# Predictions of a model fitted to DFT for real and hypothetical materials

Sr₁₆PI₂₀N₃ (space group C2/m, monoclinic) | ML-r2SCAN+rVV10 shifted to the HSE06 gap | long-wavelength index of refraction 1.99
Na2Cu2O3 (space group C2/c) | ML-r²SCAN | estimated E_g^dir 1.02 eV
Bi₂AgInSe₅ (space group Cmc2₁, orthorhombic) | ML-r²SCAN | r²SCAN energy gap without spin-orbit interaction 0.97 eV
Si₁₋ₓGeₓ (x = 0.5)/Ge heterostructure on GaAs(110) | ML-HSE06 with spin–orbit coupling | estimated band gap of Ge 0.68 eV